All results below come from a machine-learned surrogate that estimates what the named method would give; none is a calculation or measurement. Some random noise has been added.

What does ML-estimated r²SCAN give for the dopant segregation energy (best interface site relative to the semiconductor interior, negative if the interface is preferred) of Mg on the Si sublattice at the interface of SiGe (001) with an overlayer of CaSi (CrB type) (remark: an idealized interface)? -1.0 eV.
The value we adopt for the ML-estimated r²SCAN bulk-to-interface segregation energy of an interface between Cr3Ge and SiGe (001) containing one F atom in an interstitial position (remark: an idealized interface) is -2.27 eV.
The interfacial segregation energy (energy at the preferred interface site, taking the semiconductor interior as zero) obtained with ML-estimated r²SCAN for substitutional Se located at the SiGe (001)/ZrGe2 boundary (remark: an idealized interface) is about -1.3 eV.
With ML-estimated r²SCAN, the bulk-to-interface transfer energy (dopant energy at the best interface site minus that in the semiconductor) for the S interstitial at the buried interface of Sc0.6La0.4O1.5-covered Si (001) (remark: an idealized interface; a learned potential made the glass) is -1.6 eV.
At the ML-estimated r²SCAN level, the interfacial dopant segregation energy for V3Ge on Si (001) with substitutional Al at the interface (remark: an idealized interface) is -2.0 eV.
For Au at an interstitial site at the interface of SnO2 on Si (001) (remark: an idealized interface; a learned potential made the glass), the energy of segregation (dopant at the optimal interface site minus dopant in the semiconductor) expected from ML-estimated r²SCAN is -1.10 eV.
ML-estimated r²SCAN | an extra Cl atom between lattice sites at the interface that SiGe (001) forms with Sr5Si3 (remark: an idealized interface) | segregation energy (final minus initial energy as the dopant leaves the semiconductor interior for the best interface site) | about -5.0 eV
Going by ML-estimated r²SCAN, the segregation energy per atom (most stable interface position minus a position inside the semiconductor) for an extra Ta atom between lattice sites at the YC2/Si (110) interface (remark: an idealized interface) should be about -2.7 eV.
For a single Ge atom replacing Si where Sc2Pt meets Si (111) (remark: an idealized interface), the segregation energy (negative when the best interface site is more stable than a site inside the semiconductor) at the ML-estimated r²SCAN level of theory is 0.0 eV.
Q: What is the ML-estimated r²SCAN segregation energy (final minus initial energy as the dopant leaves the semiconductor interior for the best interface site) for an extra Ag atom between lattice sites at the interface between Nb (bcc) and Si (110) (remark: an idealized interface)? A: -2.0 eV.
Question: For N at an interstitial site at the interface that Ge (001) forms with Ca5Ge3 (remark: an idealized interface), what is the interfacial dopant segregation energy in ML-estimated r²SCAN? Answer: -3.8 eV.
The ML-estimated r²SCAN data give the bulk-to-interface segregation energy for an extra Cr atom between lattice sites in the interfacial region of Er5Si3 (Mn5Si3 type)/Si (001) (remark: an idealized interface) as -1.9 eV.
The ML-estimated r²SCAN result for the segregation energy (minimum dopant energy over interface sites minus its energy within the semiconductor) of S on a host lattice site sitting between the HfSi film and the SiGe (001) surface (remark: an idealized interface) is about -2.5 eV.
